A fitted model's guesses for materials that may not exist (not simulated directly):

PmScSiO₅ [Pc] was studied in ML-DFT-r2SCAN, where its effective hole mass equals 3.4 m0. K₂LiNi₃O₆ [P1̄] was studied in ML-r2SCAN+U, where its effective hole mass equals 4.6 m0. Within ML-DFT-r2SCAN, NaCuF₆ [R3̄] is found to have an effective hole mass of 9.4 m0. Within ML-DFT-r2SCAN, LiCa₄F₁₀ [C2/m] is found to have an effective hole mass of 6.9 m0. Cs₃Sb₃O₈ [P3̄m1] was studied in ML-DFT-r2SCAN, where its effective hole mass equals 1.73 m0. Within ML-r2SCAN+rVV10, Er2Cd27HgTe19Se12 [P1] is found to have an effective hole mass of 0.78 m0. Sr2GdAlO5 [Pnma] was studied in ML-DFT-r2SCAN, where its effective hole mass equals 2.13 m0. Within ML-r2SCAN+rVV10, In₃PuS₇ [Imm2] is found to have an effective hole mass of 2.28 m0. Within ML-r2SCAN+rVV10, CsHoSe₂ [R3̄m] is found to have an effective hole mass of 0.72 m0. Within ML-r2SCAN+rVV10, B₃H₃HgN₂O₃S [P2₁/c] is found to have an effective hole mass of 2.26 m0. PuMg₂CuF₁₀ [Imm2] was studied in ML-DFT-r2SCAN, where its effective hole mass equals 23.4 m0. ordered Rb₀.₅K₀.₅CdP [P3̄m1] was studied in ML-r2SCAN+rVV10, where its effective hole mass equals 0.40 m0. LiThBiS₄ [Imma] was studied in ML-r2SCAN+rVV10, where its effective hole mass equals 0.92 m0. Within ML-DFT-r2SCAN, Cd₂ZnBr₆ [P3̄1m] is found to have an effective hole mass of 2.13 m0. Within ML-DFT-r2SCAN, Li₂SrSiS₄ [I4̄2m] is found to have an effective hole mass of 0.95 m0. Cs2UAs2S6 [C2/m] was studied in ML-r2SCAN+rVV10, where its effective hole mass equals 5.3 m0.